Surrogate-model predictions

cubic cobalt monosilicide (110) deposited on cubic cesium hexachloroplumbate(IV) (110) / ML-estimated r2SCAN+rVV10 (remark: this method failed a lab check: work of separation) / work of separation: 0.9 J/m²
B2 TbMg (100) deposited on perovskite yttrium scandate (001) / ML-estimated r2SCAN+rVV10 (remark: this method failed a lab check: work of separation) / work of separation: 1.86 J/m²
tetragonal yttrium tetraboride (001) deposited on cubic V3Sn (100) / ML-estimated r2SCAN+rVV10 / work of separation: 4.13 J/m²
rock-salt erbium arsenide (100) deposited on antiperovskite Ti3InN (100) / ML-estimated r2SCAN+rVV10 / work of separation: 2.86 J/m²
cubic cadmium sulfide (100) deposited on orthorhombic barium germanate (001) / ML-estimated r2SCAN+rVV10 / work of separation: 0.75 J/m²
Pm-3m HfRu(111) on I-42d CuGaS2(103) / ML-estimated r2SCAN+rVV10 (remark: this method failed a lab check: work of separation) / work of separation: 2.98 J/m²
Fm-3m Al(100) on P63/mmc Re(10-10) / ML-estimated r2SCAN+rVV10 / work of separation: 4.29 J/m²
orthorhombic barium titanate (010) deposited on monoclinic hexaindium heptasulfide (100) / ML-estimated r2SCAN+rVV10 / work of separation: 0.69 J/m²
cubic barium fluoride (110) deposited on tetragonal lanthanum copper oxyselenide (100) / ML-estimated r2SCAN+rVV10 / work of separation: 0.71 J/m²
orthorhombic Pd3S (001) deposited on cubic indium phosphide (110) / ML-estimated r2SCAN+rVV10 (remark: this method failed a lab check: work of separation) / work of separation: 1.59 J/m²
hexagonal Hf5Ge3 (10-11) deposited on α-Pt2Si (100) / ML-estimated r2SCAN+rVV10 / work of separation: 3.66 J/m²
orthorhombic Ru2Si (001) deposited on cubic vanadium dihydride (111) / ML-estimated r2SCAN+rVV10 / work of separation: 2.9 J/m²